1. Cd3As2O8 (P21/c), C_As: ML-r2SCAN with HSE06 band edges (remark: further charges may be stable) trap level Et − Ev (+1/0) 1.09 eV
2. B2S6O21 (P-1), F_O: ML-DFT-HSE06 (remark: further charges may be stable) trap level Et − Ev (+1/0) 3.26 eV
3. Li2OHI (Pnma), Ca_Li: ML-DD-RSH-CAM (remark: further charges may be stable) trap level Et − Ev (+1/0) 6.37 eV
4. TiO2 (I41/amd), Cl_O: ML-DFT-HSE06 (remark: further charges may be stable) trap level Et − Ev (+1/0) 3.71 eV